Ti16CuNi2AuN20 (Fddd) by ML-r²SCAN => predicted electronic band gap 0.00 eV